Machine-learning estimates for possibly hypothetical materials:

ML-r2SCAN+rVV10 gives Bi2Ra6AsSi (P2_1/c) a mean electron mass of 0.236 m_e. ML-r2SCAN predicts that MgCu2Pb3F18 (Pca21) has a mean electron mass of 0.94 m_e.